ferrous perrhenate (space group P-3m1, No. 164) / ML-r2SCAN+U+rVV10 shifted to the HSE06 gap / n(E ⊥ c) at 589 nm: 2.05
Fd-3m Gd2Ti2O7(100) on Fm-3m BaS(100) / ML-r2SCAN+rVV10 with HSE06 band edges (remark: 4f levels left out) / CBO (Gd2Ti2O7 − BaS): -0.20 eV